In place of calculations or measurements, all entries below give a machine-learned model's estimate of what the named method would yield. Some random noise has been added.

Question: For Bi on Zn's site next to interstitial B in zinc-blende ZnSe (F-43m), what is the E_bind (positive if bound) for neutral defects in ML-estimated HSE06? Answer: 2.0 eV.
At the ML-estimated HSE06 level, the pair binding energy (neutral defects, > 0 is attractive) for the (Se(As) + Bi(As)) complex in cubic BAs (F-43m) is 0.3 eV.
[ML-estimated HSE06] The pairing energy for neutral defects (isolated defects minus complex) for a complex of F on the P site and Zr on the Ga site in 3C-GaP is 1.5 eV.
With the ML-estimated HSE06 functional, the E_bind (neutral defects, energy cost of separating the pair) for a substitutional barium impurity at the copper site paired with the titanium interstitial in cuprite Cu2O works out to about 1.21 eV.
The ML-estimated HSE06 prediction for the pair binding energy (neutral pair from neutral constituents, positive if bound) of a nearest-neighbor Nbᵢ–Ptᵢ pair in zircon (ZrSiO₄) is 2.1 eV.
Using ML-estimated HSE06, we find that the binding energy of the complex (neutral defects, positive if bound) for the vacancy-Ru pair (VGe–RuGe) in α-quartz GeO₂ (P3₁21) is 3.6 eV.
Method: ML-estimated HSE06; property: complex binding energy (neutral pair from neutral constituents, energy cost of separating the pair); structure: a Mg–Ru defect pair (Mg$_{Al}$–Ru$_{Al}$) in θ-alumina; value: 1.01 eV.
With ML-estimated HSE06, the binding energy (positive if they attract) (between neutral defects) for the (Na<sub>i</sub> + B<sub>i</sub>) complex in sinoite (Si<sub>2</sub>N<sub>2</sub>O) is 1.7 eV.
Entry for a Se_O-W_i pair in zircon-type ZrSiO4: ML-estimated HSE06 pairing energy (neutral defects, isolated defects minus complex) = about 0.4 eV.
Note on Sb on La's site next to Y on La's site in rhombohedral LaAlO3 (R-3c): binding energy (neutral pair from neutral constituents, energy released on pairing) with ML-estimated HSE06 is 0.6 eV.
Modelling Mn on Si's site next to Se on O's site in Si2N2O (Cmc21) with ML-estimated HSE06, one finds that the pair binding energy (positive means attraction) for neutral pair from neutral constituents is 1.9 eV.
The table lists the ML-estimated HSE06 association energy (neutral pair from neutral constituents, energy released on pairing) for the yttrium–chlorine complex (Y_Ti–Clᵢ) in rutile TiO₂ as about 1.1 eV.
In this work, the pairing energy for neutral defects (isolated defects minus complex) for Cl on Sb's site next to Ti on Ga's site in zinc-blende GaSb (F-43m) at the ML-estimated HSE06 level is 1.5 eV.
ML-estimated HSE06 E$_b$ for neutral pair from neutral constituents (positive = bound) for the (Sb$_{Ge}$–Al$_{i}$) defect complex in α-quartz GeO$_2$: about 2.1 eV.
Evaluating the association energy (neutral defects, > 0 is attractive) for a complex of a Na interstitial and a Zn interstitial (Naᵢ–Znᵢ) in anatase titanium dioxide (I4₁/amd, tetragonal) with ML-estimated HSE06 gives about 0.52 eV.
The short answer is that the ML-estimated HSE06 complex binding energy for neutral pair from neutral constituents (positive = bound) for interstitial Cl next to interstitial Na in 2H-WSe2 (P63/mmc) is 1.6 eV.
What does ML-estimated HSE06 give for the pair binding energy of Au on the Mo sublattice paired with the H adatom at nearest-neighbour distance in single-layer MoS2 (remark: all defects neutral)? 2.3 eV.
